Predictions of a model fitted to DFT.

At the ML model of the study of adsorption in HSE06+D4 (starting from r²SCAN+rVV10's structures) level, a (101)-oriented surface of CaLaZnTe3 (space group Pnma) shows an adsorption energy ΔE_S calculated with HSE06+D4 of -1.89 eV.
According to ML-DFT (r2SCAN), a (001)-oriented surface of CaCo8Si5 (space group I4/mcm) has an adsorption energy E_ads of F at the r2SCAN level of -1.96 eV.
According to an ML model of the study of adsorption in HSE06 (starting from r²SCAN's structures), the (010) surface of SrPb7Zr4Ti4O24 (space group Fmm2) has a H adsorption energy (HSE06) of -0.09 eV.
At the ML-DFT (r2SCAN) level, the (11-20) surface of Sn3Se4 (space group P63/m) shows an adsorption energy E_ads of N at the r2SCAN level of 1.86 eV.